Estimates, from a fitted model

Columns: ML-estimated volume per atom [Å³/atom]; ML-estimated formation enthalpy [eV atom⁻¹]; ML-estimated thermal conductivity [W m⁻¹ K⁻¹]; ML-estimated polycrystalline bulk modulus [GPa]
LaTlInBrO$_{3}$: 19.4, -2.24, 1.5, 55
K$_{4}$Zn$_{0.9}$Mg$_{0.1}$P$_{2}$ (potassium zinc magnesium phosphide) (R$\bar{3}$m, no. 166): 34, -0.53, 1.5, 19.2
H$_{5}$C$_{6}$SCl$_{3}$: 14.1, -0.07, 2.0, 9.1
Pr$_{0.49}$Sm$_{0.21}$Ca$_{0.3}$Co$_{0.6}$Mn$_{0.4}$O$_{3}$: 11.2, -2.63, 2.2, 165
Rb$_{5}$NaSi$_{2}$NiO$_{8}$ (C2/c, no. 15): 17.2, -2.30, 0.9, 47.6
intermetallic Cu$_{3}$Mo (P6$_{3}$/mmc, no. 194): 12.8, 0.15, 22, 166
C$_{4}$S$_{3}$N$_{6}$O$_{10}$: 13.6, -0.30, 3.1, 12.3
Si10IN4O: 16.8, -0.52, 8.0, 75